Learned estimates of DFT results for real and hypothetical materials (not simulated directly)

Formula	Symmetry	Functional	Remark	Highest zone-center phonon [cm-1]
RbNaTe	P4/nmm	ML-r²SCAN+rVV10	without LO-TO splitting	175